Compound & Space group & Functional & Remark & Result \\
\hline
Cs2TeS & P1 & ML-r²SCAN+rVV10 & - & effective hole mass 2.71 m_0 \\
MgIr$_{2}$S$_{4}$ (magnesium iridium sulfide) & Fd$\bar{3}$m & ML-r²SCAN+rVV10 & - & compression modulus 120 GPa \\
Cmcm La3TaO7(001) on Pnma PtSi(011) & - & ML-r²SCAN+rVV10 & this method failed a lab check & work of separation 1.79 J/m^2 \\
rhodium (001) in contact with yttrium orthoaluminate (001) & - & ML-r²SCAN+rVV10 with HSE06 band edges & - & Schottky barrier height for electrons 3.89 eV \\